Predictions of a model fitted to DFT for known or invented materials (not calculations)

[ML-r2SCAN with HSE06 band edges] Ag2ZnSiTe4 [I-4], Mn on Zn's site, in the growth that favours it most (remark: further charges may be stable): defect formation energy of the -1 charge state for E_F at the valence band edge = 1.80 eV
[ML-r2SCAN+rVV10] Cu(111) in contact with TaB(111) (CrB type) (remark: this method failed a lab check): work of adhesion W_ad (at most 2γ_metal) = 3.75 J m⁻²
[ML-HSE06] Br6 Ca1 Sn1 Zn1 [P3]: predicted E_g (with SOC) = 3.60 eV
[ML-r²SCAN] Th16Zr3MnFe15Cu5 [P-4m2]: Fermi-level density of states g(E_F) in the presence of SOC = 0.87 per eV per atom
[ML-r²SCAN] ordered MgAl0.5Ga0.5 [P4/mmm]: V/N = 18.7 Å3/atom
[ML-r2SCAN+rVV10 shifted to the HSE06 gap] AgInSnSe4 [I-4]: ordinary refractive index at 589 nm = 3.20
[ML-r²SCAN] Ca1 Mn4 Pt2 Y1 [Amm2]: CIELAB lightness L* = 75.6
[ML-r2SCAN+rVV10] a-ZnO-HfO2-In2O3-SnO2 (molar ratio 72.3:18.8:4.7:4.2) (remark: a learned potential made the glass): average bond length d_avg = 2.033 Å